Rough figures, taken from calculations and perturbed at random

Crystal & Space group & System & Theory & Remark & Result \\
\hline
gallium(III) nitride & - & aluminum atom occupying a gallium lattice site next to an iron atom occupying a gallium lattice site & approximate HSE06 & - & binding energy Eb for p-type limit, EF = Ev (positive = bound) -0.19 eV \\
aluminum arsenide & - & silicon atom occupying an aluminum lattice site next to a silicon atom occupying an aluminum lattice site & approximate HSE06 & - & binding energy Eb for (Si_Al–Si_Al)^0 formed from Si_Al^+1 + Si_Al^+1 + 2 e⁻ (positive = bound) 0.24 eV \\
germanium & - & substitutional aluminum impurity next to a substitutional nitrogen impurity & approximate HSE06 & - & binding energy Eb for EF = Ev + Eg/2 (positive = bound) 1.09 eV \\
β-gallia & C2/m & lithium atom occupying a gallium lattice site next to a titanium atom occupying a gallium lattice site & approximate HSE06 & - & binding energy Eb for (Li_Ga–Ti_Ga)^0 formed from Li_Ga^-1 + Ti_Ga^+1 (positive = bound) 0.73 eV \\
baddeleyite-type hafnium dioxide & - & aluminum atom occupying a hafnium lattice site next to a titanium atom occupying a hafnium lattice site & approximate HSE06 & - & binding energy Eb for neutral pair from neutral constituents (positive = bound) 0.09 eV \\
silicon & - & substitutional platinum impurity next to interstitial silicon & approximate HSE06 & Pt_Si–Si_i(0) has rearranged away from the named sites & binding energy Eb for n-type limit, EF = Ec (positive = bound) 3.44 eV \\
β-Si3N4 & P63/m & Mg on Si's site next to Ti on Si's site & approximate HSE06 & - & binding energy Eb for (Mg_Si–Ti_Si)^-2 formed from Mg_Si^-2 + Ti_Si^0 (positive = bound) 0.41 eV \\
3C-silicon carbide & - & carbon–silicon divacancy & approximate HSE06 & v_Si(+1) can rearrange into a lower defect; v_Si can rearrange into a lower defect & binding energy Eb for p-type limit, EF = Ev (positive = bound) 1.89 eV \\